trigonal Ta3MoMn8 (space group P3m1, #156) / ML-r²SCAN / bulk modulus K 124 GPa
cubic mercury sulfide (HgS) (space group F-43m, #216), substitutional lithium on the mercury site (LiHg) / ML-r²SCAN+rVV10 with HSE06 band edges (remark: further charges may be stable) / charge-state transition level (0/-1) referenced to the VBM 0.04 eV